Machine-learning estimates, not calculations

hexagonal VB₂ (101̄2) grown on cubic InAs (110) was studied in ML-r2SCAN+rVV10 (remark: this method failed a lab check: work of separation), where its work of separation equals 2.3 J/m².

MoSi2-type TaNi₂ (001) grown on tetragonal Mo₃B₂ (100) was studied in ML-r2SCAN+rVV10, where its work of separation equals 5.43 J/m².

Au (001) on molybdenum disilicide-type WSi₂ (101) was studied in ML-r2SCAN+rVV10 (remark: this method has passed no lab check, and failed one on pairs that react), where its work of separation equals 2.83 J/m².

tetragonal MoSi₂ (101) grown on β-BeO₂H₂ (101) was studied in ML-r2SCAN+rVV10 (remark: this method failed a lab check: work of separation), where its work of separation equals 0.79 J/m².